At the ML-r2SCAN level, triclinic Sr3Ga4O9 in P-1, no. 2 (calculated at 300 K) shows an isotope-pure lattice thermal conductivity (LTC) of 2.13 W m-1 K-1. At the ML-r2SCAN level, Al and Lu on each other's sites in orthorhombic Al5O6(LuO3) in Cmc21, no. 36 (charge: 0) shows a close anti-site pair energy of 2.56 eV. According to ML-DD-r²SCANH with spin-orbit coupling, monoclinic Ag2BeSiS4 in Pc, no. 7 has a predicted band gap of 3.93 eV. At the ML-r2SCAN level, triclinic YBi7Au4O18 in P1, no. 1 shows a modulus of elasticity in shear of 31.8 GPa. At the ML-r²SCAN+rVV10 level, a-Lu–Hf–O–N (22.8 at.% Lu, 16.5 at.% Hf, 47.3 at.% O and 13.3 at.% N) (remark: a learned potential made the glass) shows a mass density (ρ) of 9.59 g cm⁻³. At the ML-r²SCAN+rVV10 level, orthorhombic KGdTe2 in Pnma, no. 62 (remark: without LO-TO splitting) shows a highest optical phonon frequency at Γ of 163 cm-1. According to ML-HSE06, monoclinic Na4MgBi2Se6 in C2, no. 5 has a predicted band gap of 2.00 eV. At the ML-r²SCAN+rVV10 level, Al3Sc(111) on MoO2(010) (tugarinovite structure) (remark: this method failed a lab check) shows an interface separation energy of 2.55 J m⁻².